Source of all values: a machine-learned model estimating the named method's output, not calculations or measurements. Some random noise has been added.

Turning to the Cu(111)/cuprite-type Cu2O(111) boundary decorated with H at a coverage of 2/3 ML (remark: not checked against measurements), the surrogate r2SCAN relaxed adhesion energy (work per area to split the interface, minimized over which surface keeps the impurity) amounts to about 0.9 J/m2.
We consider the Bi(0001)/FeB-type TiSi(210) interface with 7.6 atoms of Mn per square nanometre (remark: this method has passed no lab check, and failed one on pairs that react), for which the surrogate r2SCAN+rVV10 relaxed film-substrate work of separation is 2.1 J/m2.
For the Sc-on-In substitution and W occupying one In site side by side in In2O3, the surrogate HSE06 complex binding energy (sum of the two neutral formation energies minus that of the neutral pair) is 0.5 eV.
According to surrogate r2SCAN, the energy of segregation (dopant at the optimal interface site minus dopant in the semiconductor) for one W atom in an interstitial position at an interface site in the CuZn/Si(111) stack (remark: an idealized interface) equals -0.7 eV.
Modelling the first-neighbour pair formed by one P atom in place of a host O atom and Si at a site normally held by O in rutile TiO2 with surrogate HSE06, one finds that the defect binding energy (pair and separate parts all uncharged, positive means bound) is -0.6 eV.
